Surrogate-model predictions

According to estimated HSE06, the La-on-Ga substitution paired with the V_Ga defect at nearest-neighbour distance in β-Ga2O3 (space group C2/m) (remark: shallow levels aren't counted) has an energy of the +1/0 transition above the valence band top of 1.3 eV. At the estimated HSE06 level, the first-neighbour pair formed by Ba on the Al sublattice and a vacancy on the Al sublattice in α-Al2O3 (remark: shallow levels aren't counted) shows a transition level above valence band (-3/-4) of 3.18 eV.